Approximate values: calculated results with some random noise added.

Turning to 1L-WTe2/1L-WTeS (remark: this method failed a lab check: barrier for holes), the approximate r2SCAN+rVV10 with HSE06 band edges hole barrier from WTeS into WTe2 amounts to -1.54 eV.
As for 1L-PtTeSe/1L-Cu2WS4 (remark: this method failed a lab check: barrier for holes), the hole barrier from Cu2WS4 into PtTeSe with approximate r2SCAN+rVV10 with HSE06 band edges comes out at about -0.66 eV.
Evaluating the hole barrier from HfSeS into Mo0.25W0.75S2 for Mo0.25W0.75S2 on HfSeS (remark: this method failed a lab check: barrier for holes) with approximate r2SCAN+rVV10 with HSE06 band edges gives about -0.5 eV.
Approximate r2SCAN+rVV10 with HSE06 band edges | 1L-PtTeS/1L-SnS2 (remark: this method failed a lab check: barrier for holes) | hole barrier from SnS2 into PtTeS | -0.5 eV
